Estimates for ideal, clean interfaces

ML-r²SCAN+rVV10 run on niobium carbide (100) on a Co2Al9(101) substrate finished: W_sep = 2.24 J/m2
ML-r²SCAN+rVV10 run on tribarium silicate (112) on a magnesium scandium sulfide (110) substrate finished: W_sep = 1.14 J/m2
ML-r²SCAN+rVV10 run on NdMg2(100) on a potassium(100) substrate finished: W_sep = 0.69 J/m2
ML-r²SCAN+rVV10 run on Y3Ge5(010) on a tungsten diselenide (0001) substrate (remark: this method failed a lab check: work of separation) finished: W_sep = 0.46 J/m2